Machine-learning estimates, not calculations

estimated r2SCAN+rVV10 predicts that CsPbF3(110) on CaF2(110) has a work of separation W_sep of 0.7 J m⁻².
estimated r2SCAN+rVV10 gives Co2Si(101) on TiSi2(001) (Cmcm) a work of separation W_sep of 4.3 J m⁻².
estimated r2SCAN+rVV10 predicts that CoSi2(111) on Si2N2O(010) (remark: this method failed a lab check: work of separation) has a work of separation W_sep of 2 J m⁻².
estimated r2SCAN+rVV10 gives Cmce CoGe2(111) on Fm-3m PtIn2(111) a work of separation W_sep of 1.5 J m⁻².
estimated r2SCAN+rVV10 predicts that HoTl(100) on Ta3N5(110) (remark: this method failed a lab check: work of separation) has a work of separation W_sep of 3 J m⁻².
estimated r2SCAN+rVV10 predicts that CaO(100) on Pr2O2Te(101) has a work of separation W_sep of 0.7 J m⁻².
estimated r2SCAN+rVV10 predicts that P63/mmc Co(0001) on I41/amd Mo2N(101) has a work of separation W_sep of 4.5 J m⁻².
estimated r2SCAN+rVV10 gives Ba3SiO5(001) on monoclinic HfZrO4(001) [ferroelectric hafnia (100)] a work of separation W_sep of 1.4 J m⁻².